Estimated by a model fitted to DFT

{"formula": "β-Mn-type Mo3Al2C(100) on face-centered cubic Au(111)", "xc": "surrogate r²SCAN+rVV10", "ideal work of separation [J m-2]": 2.96}